Estimates, from a fitted model

For each compound: ML-estimated melting point T_m [kelvins]; ML-estimated ΔH_f [eV/at.]; ML-estimated Young's modulus [GPa]
Br2Cu3Se2: 750 -0.37 33.0
Ba6Lu2Mo3O18: 2115 -3.01 162
Ca2Lu2O5: 2401 -3.61 170
H6Ho3Pt: 1494 -0.76 135
Ag2BaSi5O12: 1339 -2.74 79
I9Sb2Tl3 [P-3m1, No. 164]: 648 -0.45 19.2
AgAs2GaS6: 771 -0.32 37.0
Si0.046I0.945Sn0.0085Ti0.0004: 408 -0.11 11.7
NbOBr3 (niobium oxytribromide): 581 -1.53 25.4
Al3Au3Mn: 1186 -0.38 124
La8Se: 1357 -0.47 45.8
BaO4Tm2: 2382 -3.70 166
FNO: 169 -0.34 12.6
As2Be3: 1766 -0.28 130
Br7ErK2Sr: 918 -2.21 20.3
LiPS: 954 -0.84 45.2